README: all listed values are machine-learned estimates of what the stated method would give and should not be cited as calculations or measurements. Some random noise has been added.

If estimated hybrid DFT (HSE06) is used for gold at an interstitial site trapped by the vacancy-dopant cluster SbV in diamond cubic Si, the resulting trap binding energy (last interstitial only, all species neutral, positive if trapped) is 4.93 eV.
When a layer of Pd(001) on a substrate of Sr-terminated SrSnO<sub>3</sub>(010) with 0.89 ML of magnesium sandwiched between them (remark: not checked against measurements) is treated with estimated DFT (r2SCAN), the relaxed film-substrate work of separation is 1.1 J/m².
[estimated hybrid DFT (HSE06)] The pairing energy (neutral pair from neutral constituents, positive means attraction) for In on Ge's site next to Sc on Ge's site in zinc-blende SiGe (F-43m, an ordered alloy) is 0.9 eV.
The estimated DFT (r2SCAN) result for the impurity-modified work of separation of a layer of Na(110) on a substrate of TiO2-terminated SrTiO<sub>3</sub>(001) with 1.33 ML of carbon sandwiched between them (remark: not checked against measurements) is 0.04 J/m².
Modelling an interstitial iron atom trapped by a vacant site bordered by three Zn in substitutional positions in Si-I (remark: all defects neutral) with estimated hybrid DFT (HSE06), one finds that the incremental interstitial binding energy is 2.1 eV.
Using estimated hybrid DFT (HSE06), we find that the incremental binding energy (separate cluster and interstitial minus the combined complex, all neutral) for an interstitial platinum atom held at a dopant-vacancy complex of composition Sn4V in diamond-cubic germanium is 2.3 eV.
The short answer is that the estimated hybrid DFT (HSE06) interstitial trapping energy for the Zn2V cluster in Ge after capturing one chlorine atom in an interstitial position (remark: all defects neutral) is about 3.7 eV.
We report the estimated r²SCAN+rVV10 relaxed separation work for the Cr(110)-on-tungsten carbide-type TaN(10-10) interface carrying chromium at an areal density of 2.6 nm^-2 (remark: this method has passed no lab check, and failed one on pairs that react) as 2.9 J/m².
The binding energy (positive if they attract) (between neutral defects) obtained with estimated hybrid DFT (HSE06) for Alᵢ–Naᵢ in 2H-aluminum nitride is 1.07 eV.
Within estimated DFT (r2SCAN), the segregation energy (minimum dopant energy over interface sites minus its energy within the semiconductor) for the fluorine interstitial at the junction of CuTe and Si(100) (remark: an idealized interface) comes to -1.4 eV.
We consider the AgMg(110)/CoSi<sub>2</sub>(111) interface after the addition of hydrogen at 0.50 monolayer coverage (remark: not checked against measurements), for which the estimated DFT (r2SCAN) relaxed work of separation (cost per unit area of detaching the film, with the impurity on the more favourable face) is 1.3 J/m².
For a C–Bi defect pair (C_i–Bi_Y) in cubic Y2O3, the estimated hybrid DFT (HSE06) binding energy (neutral pair from neutral constituents, energy cost of separating the pair) is 3.1 eV.
Note on the complex formed by a Ca-on-Zn substitution and a C interstitial defect in zinc-blende ZnSe (F-43m, No. 216): binding energy E_b for neutral pair from neutral constituents (> 0 is attractive) with estimated hybrid DFT (HSE06) is about 1.0 eV.
